junction between β-(Al0.125Ga0.875)2O3 and β-Al1.25In0.25Ga0.5O3 (substrate: β-Al0.75In0.5Ga0.75O3(010)) / an ML model of a dielectric-dependent hybrid with spin–orbit coupling (remark: this method failed a lab check) / band offset CBM(β-Al1.25In0.25Ga0.5O3) − CBM(β-Al0.25Ga1.75O3) 0.51 eV
β-AlGaO3/β-Lu2O3 on β-Al1.5Ga0.5O3(010) / an ML model of a dielectric-dependent hybrid with spin–orbit coupling (remark: this method failed a lab check) / band offset CBM(β-Lu2O3) − CBM(β-AlGaO3) 0.48 eV
junction between β-AlIn0.5Ga0.5O3 and β-(Al0.375Ga0.625)2O3 (substrate: β-Al0.5In0.5GaO3(−201)) / an ML model of a dielectric-dependent hybrid with spin–orbit coupling (remark: this method failed a lab check) / band offset CBM(β-Al0.75Ga1.25O3) − CBM(β-AlIn0.5Ga0.5O3) 0.09 eV
junction between SrSnO3 and NaTaO3 (substrate: KTaO3(001)) / an ML model of a dielectric-dependent hybrid with spin–orbit coupling (remark: this method failed a lab check) / band offset CBM(NaTaO3) − CBM(SrSnO3) 0.05 eV
junction between PbZr0.25Ge0.75O3 and BiInO3 (substrate: SrTiO3(001)) / an ML model of a dielectric-dependent hybrid with spin–orbit coupling (remark: this method failed a lab check) / band offset CBM(BiInO3) − CBM(PbZr0.25Ge0.75O3) 0.53 eV
junction between β-AlIn0.5Ga0.5O3 and β-AlIn0.25Ga0.75O3 (substrate: β-Ga2O3(001)) / an ML model of a dielectric-dependent hybrid with spin–orbit coupling (remark: this method failed a lab check) / band offset CBM(β-AlIn0.25Ga0.75O3) − CBM(β-AlIn0.5Ga0.5O3) 0.41 eV
β-Al0.5In0.25Ga1.25O3/β-Al1.25In0.5Ga0.25O3 on β-Al0.25In0.5Ga1.25O3(010) / an ML model of a dielectric-dependent hybrid with spin–orbit coupling (remark: this method failed a lab check) / band offset CBM(β-Al1.25In0.5Ga0.25O3) − CBM(β-Al0.5In0.25Ga1.25O3) 0.23 eV
junction between PbGeO3 and KTa0.5Nb0.5O3 (substrate: LaAl0.75In0.25O3(001)) / an ML model of a dielectric-dependent hybrid with spin–orbit coupling (remark: this method failed a lab check) / band offset CBM(KTa0.5Nb0.5O3) − CBM(PbGeO3) 1.48 eV
junction between KTaO3 and SrZr0.5Sn0.5O3 (substrate: LaAl0.75In0.25O3(001)) / an ML model of a dielectric-dependent hybrid with spin–orbit coupling (remark: this method failed a lab check) / band offset CBM(SrZr0.5Sn0.5O3) − CBM(KTaO3) 2.77 eV
junction between β-Al0.25In0.5Ga1.25O3 and β-AlIn0.5Ga0.5O3 (substrate: β-Ga2O3(−201)) / an ML model of a dielectric-dependent hybrid with spin–orbit coupling (remark: this method failed a lab check) / band offset CBM(β-AlIn0.5Ga0.5O3) − CBM(β-Al0.25In0.5Ga1.25O3) 0.33 eV
junction between La0.5Bi0.5Al0.75Sc0.25O3 and Ba0.5Ca0.5Sn0.75Ge0.25O3 (substrate: NdScO3(001)) / an ML model of a dielectric-dependent hybrid with spin–orbit coupling (remark: this method failed a lab check) / band offset CBM(Ba0.5Ca0.5Sn0.75Ge0.25O3) − CBM(La0.5Bi0.5Al0.75Sc0.25O3) -1.52 eV
junction between β-(Al0.625Ga0.375)2O3 and β-(In0.125Ga0.875)2O3 (substrate: β-Al0.25In0.25Ga1.5O3(001)) / an ML model of a dielectric-dependent hybrid with spin–orbit coupling (remark: this method failed a lab check) / band offset CBM(β-In0.25Ga1.75O3) − CBM(β-Al1.25Ga0.75O3) -1.19 eV
junction between PbTiO3 and BaTiO3 (substrate: LSAT(001)) / an ML model of a dielectric-dependent hybrid with spin–orbit coupling (remark: this method failed a lab check) / band offset CBM(BaTiO3) − CBM(PbTiO3) -0.07 eV
junction between SrZrO3 and YGa0.25Lu0.75O3 (substrate: PrScO3(001)) / an ML model of a dielectric-dependent hybrid with spin–orbit coupling (remark: this method failed a lab check) / band offset CBM(YGa0.25Lu0.75O3) − CBM(SrZrO3) 0.91 eV
BiScO3/YInO3 on LaSc0.25In0.75O3(001) / an ML model of a dielectric-dependent hybrid with spin–orbit coupling (remark: this method failed a lab check) / band offset CBM(YInO3) − CBM(BiScO3) 0.63 eV
junction between LaAlO3 and KTa0.5Nb0.5O3 (substrate: BaTiO3(001)) / an ML model of a dielectric-dependent hybrid with spin–orbit coupling (remark: this method failed a lab check) / band offset CBM(KTa0.5Nb0.5O3) − CBM(LaAlO3) -2.00 eV
junction between KTa0.5Nb0.5O3 and SrHfO3 (substrate: SrTiO3(001)) / an ML model of a dielectric-dependent hybrid with spin–orbit coupling (remark: this method failed a lab check) / band offset CBM(SrHfO3) − CBM(KTa0.5Nb0.5O3) 2.81 eV
junction between β-Al0.75In0.25GaO3 and β-Al0.75In0.5Ga0.75O3 (substrate: β-Al1.5In0.5O3(001)) / an ML model of a dielectric-dependent hybrid with spin–orbit coupling (remark: this method failed a lab check) / band offset CBM(β-Al0.75In0.5Ga0.75O3) − CBM(β-Al0.75In0.25GaO3) -0.39 eV
junction between PbZrO3 and Ba0.5Pb0.5SnO3 (substrate: PbSnO3(001)) / an ML model of a dielectric-dependent hybrid with spin–orbit coupling (remark: this method failed a lab check) / band offset CBM(Ba0.5Pb0.5SnO3) − CBM(PbZrO3) -1.27 eV
junction between LaScO3 and SrHfO3 (substrate: Na0.5Ag0.5SbO3(001)) / an ML model of a dielectric-dependent hybrid with spin–orbit coupling (remark: this method failed a lab check) / band offset CBM(SrHfO3) − CBM(LaScO3) -0.40 eV
junction between PbSn0.25Ti0.75O3 and Ba0.5Ca0.5Sn0.75Ti0.25O3 (substrate: La0.5Y0.5Al0.25Lu0.75O3(001)) / an ML model of a dielectric-dependent hybrid with spin–orbit coupling (remark: this method failed a lab check) / band offset CBM(Ba0.5Ca0.5Sn0.75Ti0.25O3) − CBM(PbSn0.25Ti0.75O3) 1.04 eV
junction between La0.5Y0.5Al0.5In0.5O3 and CaZrO3 (substrate: CaZrO3(001)) / an ML model of a dielectric-dependent hybrid with spin–orbit coupling (remark: this method failed a lab check) / band offset CBM(CaZrO3) − CBM(La0.5Y0.5Al0.5In0.5O3) -0.39 eV
junction between PbHf0.25Sn0.75O3 and LaAl0.5Y0.5O3 (substrate: SrTiO3(001)) / an ML model of a dielectric-dependent hybrid with spin–orbit coupling (remark: this method failed a lab check) / band offset CBM(LaAl0.5Y0.5O3) − CBM(PbHf0.25Sn0.75O3) 2.81 eV
junction between Ba0.5Sr0.5HfO3 and La0.5Y0.5Sc0.75In0.25O3 (substrate: LaScO3(001)) / an ML model of a dielectric-dependent hybrid with spin–orbit coupling (remark: this method failed a lab check) / band offset CBM(La0.5Y0.5Sc0.75In0.25O3) − CBM(Ba0.5Sr0.5HfO3) 0.86 eV